# Learned estimates of DFT results for known or invented materials

Task: estimate the ML-DFT (r2SCAN) result for SiO2–ZrO2–Na2O glass (77.7 mol% SiO2, 18.7 mol% ZrO2, 3.6 mol% Na2O) (remark: a learned potential made the glass).
Answer: static k value 5.8